VSiF7 (R-3m) by ML-r²SCAN+U and HSE06 => static k value 4.82
Rb4TeO5 (11-1) surface (P-1) by ML-r²SCAN+rVV10 => ionization potential 3.06 eV
Ga2Sr2O5 (I222), single Ga ↔ Sr site swap, charge: 0 by ML-r²SCAN => formation energy of a close antisite pair 3.50 eV
CaBi4O8 (P-1) by ML-r²SCAN => shear modulus of elasticity 31.0 GPa
WSr2O4S (P-1) by ML-r²SCAN => electron effective mass 1.97 m₀
amorphous Si67Al18Ba12Y3 oxide by ML-r²SCAN+rVV10 (remark: a learned potential made the glass) => ΔEf -3.11 eV atom⁻¹
YIr2 contact to AlN(10-10) by ML-r²SCAN with HSE06 band edges (remark: this method failed a lab check) => n-type Schottky barrier height 3.14 eV
Sc2PtAg16 (R3m) by ML-r²SCAN => E_f -0.08 eV atom⁻¹
CaGeN2(110)/ZnO(11-20) interface by ML-r²SCAN+rVV10 with HSE06 band edges => valence band offset (CaGeN2 relative to ZnO) 0.75 eV
NbTmBa2O6 (Fm-3m), Sc_Ba center, defect formation energy minimized over growth conditions by ML-r²SCAN with HSE06 band edges (remark: further charges may be stable) => ΔHf (EF = E_VBM + Eg/2) 0.50 eV
AcH2(110) contact on YS3(001) [P21/m] by ML-r²SCAN+rVV10 with HSE06 band edges (remark: this method failed a lab check) => n-type Schottky barrier height 0.22 eV
CuCs4O3 (P-1), 300 K by ML-r²SCAN+U+rVV10 => phonon thermal conductivity of the isotopically pure crystal 0.73 W m-1 K-1
La2Zn3Mo4F33 (P21/c) by ML-r²SCAN+U (remark: without LO-TO splitting) => highest phonon wavenumber at q = 0 (without LO–TO splitting) 719 cm^-1
Pd8Li6SbBr24 (110) surface (C2/c) by ML-r²SCAN => ionization potential 6.14 eV
Cu3Au(111) on Sc2O3(110) (bixbyite structure) by ML-r²SCAN+rVV10 with HSE06 band edges => n-type Schottky barrier height 2.53 eV
GeSi2O6 (C2/c), Al_Ge center by ML-HSE06 (remark: further charges may be stable) => (0/-1) thermodynamic transition level above the valence band edge 1.45 eV
Pb2P2Te3 (10-11) surface (R-3m) by ML-r²SCAN+rVV10 => work function Φ 4.64 eV
Fm-3m YP(100) on F-43m InSb(100) by ML-r²SCAN+rVV10 with HSE06 band edges (remark: this method failed a lab check) => n-type Schottky barrier height 0.23 eV
BiY (110) surface (Fm-3m) by ML-r²SCAN+rVV10 => work function Φ 4.03 eV
AlMoSi (F-43m) by ML-r²SCAN+rVV10 => shear modulus of elasticity 64 GPa
Bi2Sn4Mg9Te2 (C2) by ML-r²SCAN => electron effective mass 0.240 m₀
Nb(110) on ReB2(11−20) (rhenium diboride structure) by ML-r²SCAN+rVV10 (remark: this method failed a lab check) => ideal work of separation 5.51 J/m^2
Hg0.25Cd0.75Se/In0.25Al0.75As0.5625Sb0.4375 on GaSb(001) by ML-HSE06+SOC (remark: this method failed a lab check) => valence band offset (Hg0.25Cd0.75Se relative to In0.25Al0.75As0.5625Sb0.4375) -0.73 eV
Cd(0001) on CeO2(111) (fluorite structure) by ML-r²SCAN+rVV10 with HSE06 band edges => n-type Schottky barrier height 0.84 eV